Surrogate-model predictions

* WP2(111) on CoPt(100): ML-predicted r²SCAN+rVV10 work of separation 3.51 J/m²
* Pd3S(001) on Ti(10-11): ML-predicted r²SCAN+rVV10 work of separation 4.36 J/m²
* Ni2Ge(101) on LaCuO2(01-12): ML-predicted r²SCAN+rVV10 (remark: this method failed a lab check: work of separation) work of separation 1.2 J/m²
* LaCu2(10-11) on ZrGe2(010): ML-predicted r²SCAN+rVV10 work of separation 2.73 J/m²
* I4/mcm Ta2B(101) on P42/mnm TaO2(101): ML-predicted r²SCAN+rVV10 work of separation 3.42 J/m²
* SnO(001) on ZnGa2O4(100): ML-predicted r²SCAN+rVV10 work of separation 0.81 J/m²
* LaRu2(100) on PrH2(110): ML-predicted r²SCAN+rVV10 work of separation 2.43 J/m²
* Zn(0001) on WC-ended W2C(110) (ζ-Fe2N structure): ML-predicted r²SCAN+rVV10 (remark: this method has passed no lab check, and failed one on pairs that react) work of separation 2.68 J/m²